Estimates for ideal, clean interfaces

Within ML-predicted r²SCAN+rVV10, a film of monoclinic Ir4Si5(001) on cubic Ca(110) is found to have an interface separation energy of 2.39 J/m².
I4/mcm Nb5Ge3(110) on P2/c Lu2WO6(101) was studied in ML-predicted r²SCAN+rVV10 (remark: this method failed a lab check: work of separation), where its interface separation energy equals 2.39 J/m².
Within ML-predicted r²SCAN+rVV10, a film of hexagonal Nb3Te4(10-10) on NaCl-type KH(100) (remark: this method failed a lab check: work of separation) is found to have an interface separation energy of 0.85 J/m².
R-3m PdCoO2(0001) on P6/mmm ZrB2(11-20) was studied in ML-predicted r²SCAN+rVV10, where its interface separation energy equals 5.32 J/m².
a film of NaCl-type TbAs(100) on cubic ScAl3(100) was studied in ML-predicted r²SCAN+rVV10, where its interface separation energy equals 1.86 J/m².
a film of rhombohedral perovskite LaCuO3(01-12) on tetragonal Hf3Te2(001) was studied in ML-predicted r²SCAN+rVV10, where its interface separation energy equals 0.8 J/m².
a film of cubic GeTe(110) on orthorhombic KAuO2(001) was studied in ML-predicted r²SCAN+rVV10, where its interface separation energy equals 0.28 J/m².
Within ML-predicted r²SCAN+rVV10, P-6m2 TaN(10-10) on Pnma CuSbS2(001) (remark: this method failed a lab check: work of separation) is found to have an interface separation energy of 0.66 J/m².
Within ML-predicted r²SCAN+rVV10, a film of hexagonal Cr2AlC(0001) on face-centered cubic Ac(100) is found to have an interface separation energy of 2.75 J/m².
Within ML-predicted r²SCAN+rVV10, Sr(001) on TaC(110) (rock salt structure) (remark: this method has passed no lab check, and failed one on pairs that react) is found to have a work of interfacial separation per unit area of 2.68 J/m².
Cd(0001) in contact with TaN-terminated ε-TaN-type TaN(11−21) was studied in ML-predicted r²SCAN+rVV10 (remark: this method has passed no lab check, and failed one on pairs that react), where its work of interfacial separation per unit area equals 1.71 J/m².
Within ML-predicted r²SCAN+rVV10, a film of rhombohedral KHoS2(0001) on tetragonal Ba2ZnN2(101) is found to have an interface separation energy of 1.06 J/m².
Within ML-predicted r²SCAN+rVV10, a film of trigonal Co2AlSi2(0001) on D0a Cu3Al(100) is found to have an interface separation energy of 2.79 J/m².
I4/mcm Zr2Ni(101) on Pnma IrSi(101) was studied in ML-predicted r²SCAN+rVV10, where its interface separation energy equals 4.17 J/m².
Within ML-predicted r²SCAN+rVV10, I-42d ZnSnSb2(110) on F-43m CdTe(110) is found to have an interface separation energy of 0.92 J/m².
La(001) in contact with Li3PO4(010) was studied in ML-predicted r²SCAN+rVV10 (remark: this method failed a lab check: a work of adhesion's change between two substrates), where its work of interfacial separation per unit area equals 0.6 J/m².
a film of cubic Laves phase MgCu2(110) on face-centered cubic Au(110) was studied in ML-predicted r²SCAN+rVV10, where its interface separation energy equals 3.31 J/m².
a film of face-centered cubic Rh(100) on cubic ScB12(100) was studied in ML-predicted r²SCAN+rVV10, where its interface separation energy equals 5.44 J/m².
Within ML-predicted r²SCAN+rVV10, a film of monoclinic CuAl(001) on trigonal Ti2O(0001) is found to have an interface separation energy of 3.73 J/m².
Within ML-predicted r²SCAN+rVV10, a film of rhombohedral Bi2Te2S(0001) on trigonal Se(10-10) is found to have an interface separation energy of 0.22 J/m².
Ce(111) in contact with brookite-type TiO2(001) was studied in ML-predicted r²SCAN+rVV10 (remark: this method failed a lab check: a work of adhesion's change between two substrates), where its work of interfacial separation per unit area equals 2.33 J/m².
Fm-3m LaTe(100) on P63/mmc Ti(10-11) was studied in ML-predicted r²SCAN+rVV10, where its interface separation energy equals 1.81 J/m².
a film of bct In(110) on trigonal SiO2(10-11) was studied in ML-predicted r²SCAN+rVV10 (remark: this method failed a lab check: work of separation), where its interface separation energy equals 1.47 J/m².
a film of cubic LiCl(100) on tetragonal Cu2CdGeSe4(001) was studied in ML-predicted r²SCAN+rVV10, where its interface separation energy equals 0.24 J/m².